None of the values below was calculated or measured; each is a machine-learned estimate of what the named method would yield. Some random noise has been added.

[ML-estimated HSE06] The neutral-pair binding energy (positive when the pair is more stable than its separate neutral parts) for the nearest-neighbour configuration of Re at a site normally held by Ge and Mg substituting for Ge in Ge is 1.04 eV.
For the B_i defect at the interface of Ru on Si(111) (remark: an idealized interface), ML-estimated r2SCAN gives the segregation energy (best interface site versus semiconductor bulk, negative values favour pile-up) as about -2.9 eV.
Next is a complex of a vacant Ga site and Cu at a site normally held by Ga at nearest-neighbour separation in GaAs (F-43m), where ML-estimated HSE06 puts the defect binding energy (pair and separate parts all uncharged, positive means bound) at 0.2 eV.
Within ML-estimated HSE06, the total binding energy (energy released on assembling the neutral cluster from isolated neutral defects) for a monovacancy with one Bi and three S substituted in its first shell in silicon comes to 10.2 eV.
This section concerns Au(111) deposited over Mn at an areal density of 13.7 nm^-2 on ZrO2(001) (baddeleyite structure) (remark: this method failed a lab check: a work of adhesion's change between two substrates), whose relaxed work of adhesion in ML-estimated r2SCAN+rVV10 is 2.2 J/m2.
At the ML-estimated HSE06 level, the neutral-state binding energy for silicon with a single vanadium atom replacing Si sitting right next to B on the Si sublattice is 1.86 eV.
Evaluating the relaxed work of separation (impurity left on the energetically preferred surface) for the Al(111)-on-B-ended VB2(0001) (aluminium diboride structure) interface carrying 11.4 atoms of B per square nanometre (remark: this method has passed no lab check, and failed one on pairs that react) with ML-estimated r2SCAN+rVV10 gives 1.9 J/m2.
What does ML-estimated r2SCAN give for the work of adhesion (energy per area to part the interface into relaxed surfaces, leaving the impurity where the energy is lower) of the Sn(100)/fluorite-type CoSi2(111) interface with F at an areal density of 9.0 nm^-2 (remark: not checked against measurements)? about 0.1 J/m2.
Property: interstitial binding energy (relative to the existing neutral cluster and a distant neutral interstitial, positive if bound); system: the defect in Si made by adding the Cu_i defect to a dopant-vacancy complex of composition Sb2V; ML-estimated HSE06 value: about 3.3 eV.
The binding energy (neutral pair relative to its separate neutral parts, positive if bound) obtained with ML-estimated HSE06 for substitutional Au on the Ce site directly beside a single Cl interstitial in CeO2 is 1.3 eV.
For the first-neighbour pair formed by interstitial Zr and one Mo atom in place of a host Al atom in wurtzite AlN, the pair binding strength (energy by which the neutral pair lies below its separate neutral constituents) at the ML-estimated HSE06 level of theory is 0.99 eV.
In the ML-estimated HSE06 description of a pair of adjacent defects in Ge (Fd-3m) comprising one Ag atom in place of a host Ge atom and one Ti atom in place of a host Ge atom, the pair binding energy (neutral charge states, negative if unbound) is 0.8 eV.
Turning to an interface holding 2.4e14 Cl atoms per square centimetre between Bi(0001) and Al-ended Nb2AlC(0001) (211 MAX structure) (remark: not checked against measurements), the ML-estimated r2SCAN work of adhesion (energy per area to part the interface into relaxed surfaces, leaving the impurity where the energy is lower) amounts to 0.3 J/m2.
We consider an interface holding a sheet density of 4.4e14 N atoms per cm² between Pb(001) and NiSi(111) (MnP structure) (remark: this method has passed no lab check, and failed one on pairs that react), for which the ML-estimated r2SCAN+rVV10 relaxed separation energy per unit area is 0.78 J/m².
Method: ML-estimated HSE06; property: defect-defect binding energy; structure: C at a site normally held by Si immediately neighbouring a vacancy left by a missing Ge atom in SiGe (F-43m) (remark: all defects neutral); value: 0.1 eV.
For a system consisting of substitutional Zr on the Ga site paired with H at a site normally held by Sb at nearest-neighbour distance in zinc-blende GaSb, the ML-estimated HSE06 pair binding energy (neutral charge states, negative if unbound) is about 2.3 eV.
For the neutral-pair binding energy (positive when the pair is more stable than its separate neutral parts) for Ni occupying one B site with a single B vacancy as its nearest neighbour in BAs (F-43m), the ML-estimated HSE06 value is 1.84 eV.
ML-estimated HSE06 predicts the pair binding energy (neutral charge states, negative if unbound) for Pd on the Ge sublattice in the first coordination shell of the Te_O substitutional defect in rutile GeO2 to be 2.0 eV.
